ML estimates (not first-principles results)

When YCuThTe$_{4}$ in P2/m, No. 10 is calculated with ML-r²SCAN, the bulk modulus is 22.1 GPa. When a (10-10)-oriented SnB$_{6}$Se$_{8}$ surface in P-3m1, No. 164 is calculated with ML-r2SCAN+rVV10, the surface energy is 0.45 J/m². We ran ML-r²SCAN on Ta$_{3}$MnAl$_{4}$ in P4/mmm, No. 123 and found that its bulk modulus is 152 GPa. When a-(SiO$_{2}$)$_{0.74}$(P$_{2}$O$_{5}$)$_{0.121}$(CaO)$_{0.104}$(La$_{2}$O$_{3}$)$_{0.035}$ is calculated with ML-r2SCAN+rVV10 (remark: a learned potential made the glass), the formation energy is -2.92 eV/atom. We ran ML-r²SCAN on magnesium in nickel at 700 K and found that its free energy of segregation to grain boundaries is -0.56 eV. When the H interstitial in hafnium nickel tin in F-43m, No. 216 is calculated with ML-HSE (remark: further charges may be stable), the transition level above valence band (+1/0) is 0.42 eV. We ran ML-r2SCAN+rVV10 with HSE06 band edges on orthorhombic SrNbO$_{3}$ (010) deposited on tetragonal Cu$_{2}$S (101) (remark: this method failed a lab check) and found that its electron barrier is 0.18 eV. When Na$_{2}$PbCoV$_{2}$O$_{8}$ in C2/m, No. 12 is calculated with ML-HSE, the electronic permittivity is 3.95. We ran ML-r2SCAN with HSE06 band edges on the c-BN (001)–NiGa interface (remark: this method failed a lab check) and found that its electron barrier is 3.22 eV. When the ZrC (100)/single-layer InSe junction is calculated with ML-r2SCAN+rVV10 with HSE06 band edges (remark: this method failed a lab check), the electron barrier is 0.10 eV. When rutile-structured TiO$_{2}$ (101) with a Pt$_{3}$Sn (111) overlayer is calculated with ML-r2SCAN+rVV10 (remark: this method failed a lab check), the work of separation is 0.91 J/m². We ran ML-r2SCAN+U on the (3-1-21) surface of Ge2AlTaO6 in R3 and found that its surface energy is 0.74 J/m². When ZrCrAs in P-62m is calculated with ML-r²SCAN, the predicted band gap is 0.00 eV. When MgZnIn$_{3}$Sb$_{3}$ in Fm-3, No. 202 is calculated with ML-r2SCAN+rVV10, the predicted band gap is 0.00 eV. When the (001) surface of Ti3CrC in P21/m is calculated with ML-r²SCAN, the surface energy is 2.07 J/m². We ran ML-HSE06 + SOC on an AlSb$_{0.125}$As$_{0.875}$/MgSe$_{0.6875}$S$_{0.3125}$ heterostructure, coherently strained to (001)-oriented In$_{0.375}$Al$_{0.625}$As (remark: this method failed a lab check) and found that its hole barrier from the first layer into the second is 1.91 eV. We ran ML-r2SCAN+rVV10 with HSE06 band edges on body-centered tetragonal In (101) deposited on tetragonal AgIn$_{5}$Se$_{8}$ (001) (remark: this method failed a lab check) and found that its electron barrier is -0.25 eV. We ran ML-r2SCAN+rVV10 on Bi$_{8}$Te$_{3}$RuO$_{20}$ in P-1, No. 2 and found that its predicted band gap is 0.70 eV. When a (310)-oriented protactinium pentafluoride surface in I4/m, No. 87 is calculated with ML-r2SCAN+rVV10, the ionization energy is 10.11 eV. We ran ML-r2SCAN+rVV10 with HSE06 band edges on corundum-structured Ga$_{2}$O$_{3}$ (01−12) with a TiAl (101) overlayer and found that its electron barrier is 0.51 eV. When amorphous Si0.6Ge0.4O2 on Si is calculated with ML-r2SCAN with hybrid band edges (remark: a learned potential made the glass; this method failed a lab check), the electron barrier is 2.04 eV. We ran ML-r2SCAN with hybrid band edges on GaN covered by a-Si$_{0.9}$La$_{0.1}$O$_{1.42}$N$_{0.35}$ (remark: a learned potential made the glass; this method failed a lab check) and found that its electron barrier is 3.38 eV. We ran ML-r2SCAN+rVV10 with HSE06 band edges on the AuAl$_{2}$ (111)/single-layer InSe junction (remark: this method failed a lab check) and found that its electron barrier is 0.19 eV. We ran ML-HSE on Cs$_{2}$Al$_{2}$SiTeO$_{9}$ in P2$_{1}$/m, No. 11 and found that its static dielectric constant is 7.5.